formula & symmetry & functional & remark & top zone-centre optical mode [1/cm] \\
\hline
Y6SiAg2GeS14 & Cmm2 & ML-DFT (r2SCAN) & without LO-TO splitting & 505 \\
TaPaO5 & P4/n & ML-r²SCAN+U+rVV10 & without LO-TO splitting & 837 \\
B2O2S & P2/c & ML-r²SCANh & without LO-TO splitting & 1552 \\
TlAlSe2 & I4/mcm & ML-r²SCANh & without LO-TO splitting & 413 \\